Task: estimate the ML-r2SCAN meta-GGA result for In and Zr on each other's sites in Zr2InN in P63/mmc (charge: 0).
Answer: antisite pair formation energy (nearby sites) 3.81 eV

Task: estimate the ML-r2SCAN meta-GGA result for RuNb4Ta4 in I4/mmm, No. 139.
Answer: electrical resistivity at 300 K 16.1 uOhm cm

Q: What does ML-r²SCAN+rVV10 with HSE06 band edges give for a substitutional Cl impurity at the S site in HgTl2S2 in C2/m, No. 12 (remark: further charges may be stable)?
A: The (0/1-) charge transition level above the VBM is 1.29 eV.

Q: What does ML-r2SCAN meta-GGA give for the PdIr2Sc3(115) surface in P4/mmm, No. 123?
A: The surface energy γ is 1.75 J/m^2.

Task: estimate the ML model of a dielectric-dependent hybrid + spin-orbit coupling result for Ba0.5Sr0.5Zr0.25Sn0.75O3/CaZrO3 on SrHfO3(001) (remark: this method failed a lab check).
Answer: valence band discontinuity ΔE_v (positive if higher in the first layer) -0.16 eV

Q: What does ML-r²SCAN+rVV10 give for Cu (110) with a TiSi2 (111) [Fddd] overlayer, coincidence cell 3 (remark: this method failed a lab check)?
A: The ideal work of separation (W_sep) is 2.93 J/m^2.

Q: What does ML-HSE06 hybrid DFT give for a substitutional In impurity at the Cd site in CdCuAgSiS4 in I-4, No. 82 (remark: further charges may be stable)?
A: The (0/1-) charge transition level above the VBM is 1.92 eV.

Q: What does ML-r²SCAN+U give for the Mo–Ge exchange defect in Ge2MoO6 in P4_2/mnm, No. 136 (charge: 0)?
A: The antisite pair formation energy (nearby sites) is -0.08 eV.

Q: What does ML-HSE06 hybrid DFT give for ScFr6Sb3 in P2_1/m, No. 11?
A: The estimated band gap is 0.99 eV.

Task: estimate the ML-r²SCAN+rVV10 result for the calcium monotelluride(001) surface in P4/nmm, No. 129.
Answer: VBM depth below vacuum 5.20 eV

Task: estimate the ML-r2SCAN meta-GGA result for Ta with Mg in solid solution (800 K).
Answer: GB segregation free energy -0.63 eV

Q: What does ML-r²SCANh give for Ag2PoS3 in Cc, No. 9?
A: The ε_s is 19.3.

Task: estimate the ML-r²SCAN and r²SCAN+rVV10 result for Ba(OLi)Br·2H2O in P4/nmm.
Answer: ε_s 7.7

Q: What does ML-r²SCAN+rVV10 with HSE06 band edges give for monolayer phosphorene on Co(0001) (remark: this method failed a lab check)?
A: The Schottky barrier Φ_n is 0.57 eV.

Q: What does ML-r²SCAN+rVV10 with HSE06 band edges give for an Ag (111) contact on Sr2GeSe4 (100) (remark: this method failed a lab check)?
A: The Schottky barrier Φ_n is 0.68 eV.

Q: What does ML-r2SCAN meta-GGA give for the (001) surface of SiIrO4 in C2/m?
A: The surface energy γ is 0.96 J/m^2.